ML estimates (not simulated directly):

Within an ML model of a dielectric-dependent hybrid + SOC, K0.5Na0.5NbO3/BiYO3 on NdScO3(001) (remark: this method failed a lab check) is found to have a barrier height for holes going from K₀.₅Na₀.₅NbO₃ to BiYO₃ of -0.92 eV.